Machine-learning estimates, not calculations

Q: What does ML-estimated r²SCAN+rVV10 give for Cmcm YGe(010) on P4/mmm CuAu(110)?
A: The separation work is 2.47 J/m².

Task: estimate the ML-estimated r²SCAN+rVV10 result for Pnma SrRuO3(100) on P42/mnm RuO2(100).
Answer: separation work 2.53 J/m²

Task: estimate the ML-estimated r²SCAN+rVV10 result for SrHg(100) [Pm$\bar{3}$m]/copper niobium selenide (100) [P$\bar{4}$3m] (remark: this method failed a lab check: work of separation).
Answer: separation work 1.71 J/m²

Q: What does ML-estimated r²SCAN+rVV10 give for Pm-3n Mo3Ga(111) on P-3m1 MgI2(0001) (remark: this method failed a lab check: work of separation)?
A: The separation work is 0.78 J/m².

Task: estimate the ML-estimated r²SCAN+rVV10 result for BaCu$_4$S$_3$(010) [Cmcm]/sodium chloride (100) [Fm$\bar{3}$m].
Answer: separation work 0.38 J/m²

Q: What does ML-estimated r²SCAN+rVV10 give for palladium(100) [Fm$\bar{3}$m]/osmium(10$\bar{1}$0) [P6$_3$/mmc]?
A: The separation work is 5.01 J/m².

Task: estimate the ML-estimated r²SCAN+rVV10 result for C2/m CoGe(001) on P-6m2 WC(10-10).
Answer: separation work 3.79 J/m²

Task: estimate the ML-estimated r²SCAN+rVV10 result for molybdenum disilicide (101) [I4/mmm]/boron phosphide (111)B [F$\bar{4}$3m] (remark: this method failed a lab check: work of separation).
Answer: separation work 2.31 J/m²

Task: estimate the ML-estimated r²SCAN+rVV10 result for Cu$_2$MgSiSe$_4$(010) [Pmn2$_1$]/SrZn$_2$As$_2$(10$\bar{1}$1) [P$\bar{3}$m1].
Answer: separation work 0.42 J/m²

Task: estimate the ML-estimated r²SCAN+rVV10 result for Ba$_2$Nb$_5$O$_9$(001) [P4/mmm]/ThGe(100) [Fm$\bar{3}$m].
Answer: separation work 2.05 J/m²

Task: estimate the ML-estimated r²SCAN+rVV10 result for tantalum(110) [Im$\bar{3}$m]/Ag$_3$Sn(021) [Pmmn].
Answer: separation work 2.9 J/m²

Task: estimate the ML-estimated r²SCAN+rVV10 result for R-3m Y2C(10-14) on I4/mcm TlInTe2(211) (remark: this method failed a lab check: work of separation).
Answer: separation work 1.67 J/m²

Q: What does ML-estimated r²SCAN+rVV10 give for Ru$_5$Si$_3$(010) [Pbam]/Sr$_3$Ti$_2$O$_7$(001) [I4/mmm] (remark: this method failed a lab check: work of separation)?
A: The separation work is 1.82 J/m².

Q: What does ML-estimated r²SCAN+rVV10 give for calcium chromate (101) [I4$_1$/amd]/germanium telluride (11$\bar{2}$0) [R3m]?
A: The separation work is 0.35 J/m².

Task: estimate the ML-estimated r²SCAN+rVV10 result for silver(110) [Fm$\bar{3}$m]/lutetium stannate (110) [Fd$\bar{3}$m] (remark: this method failed a lab check: work of separation).
Answer: separation work 0.91 J/m²

Task: estimate the ML-estimated r²SCAN+rVV10 result for Ti(0001) on LaAlO3(11−20) (rhombohedral perovskite structure) (remark: this method failed a lab check: a work of adhesion's change between two substrates).
Answer: ideal work of separation (W$_{sep}$) 2.5 J/m²